These calculated values have been blurred a little, so none is exact

Crystal & Symmetry & Case & Method & Remark & Result \\
\hline
4H-carborundum & No. 186 & arsenic–boron complex (As_Si–B_Si) & approximate HSE06 & - & Eb (positive means attraction) for As_Si^{+1} + B_Si^{-1} → (As_Si-B_Si)^{0} 0.51 eV \\
yttrium sesquioxide & No. 206 & hydrogen hopping between interstitial positions, bixbyite, charge state +1 & approximate HSE06 & - & migration energy (Em) for three-dimensional transport 1.06 eV \\
α-quartz SiO2 & P3221 & N on O's site next to S on O's site & approximate HSE06 & - & (−1/0) charge transition level below the CBM 4.6 eV \\
monoclinic hafnium(IV) oxide & - & aluminum–yttrium complex (Al_Hf–Y_Hf) & approximate HSE06 & the host may rearrange around Al_Hf–Y_Hf(0); the host may rearrange around Al_Hf(+1) & Eb (positive means attraction) for Al_Hf^{+1} + Y_Hf^{-1} → (Al_Hf-Y_Hf)^{0} 0.96 eV \\
monoclinic zirconium(IV) oxide & No. 14 & titanium on the zirconium site & approximate HSE06 & the host may rearrange around Ti_Zr(+2) & (+1/+2) charge transition level above the VBM 0.86 eV \\
diamond cubic elemental silicon & - & nitrogen–carbon complex (N_Si–C_i) & approximate HSE06 & - & Eb (positive means attraction) for neutral defects 3.25 eV \\
diamond (carbon) & - & arsenic–hydrogen complex (As_C–H_i) & approximate HSE06 & - & Eb (positive means attraction) for As_C^{+1} + H_i^{-1} → (As_C-H_i)^{0} 0.79 eV \\
wurtzite BeO & P63mc & vacancy of Be next to a vacancy of O & approximate HSE06 & v_Be–v_O(-4) is lower with its parts further apart; v_Be–v_O(-4) may not be converged & (−4/−2) charge transition level above the VBM 9.39 eV \\
corundum (aluminum(III) oxide) & - & nitrogen–nitrogen complex (N_O–N_O) & approximate HSE06 & N_O–N_O(+4) may not be converged; the host may rearrange around N_O–N_O(+3); the host may rearrange around N_O–N_O(+4) & (+3/+4) charge transition level below the CBM 7.24 eV \\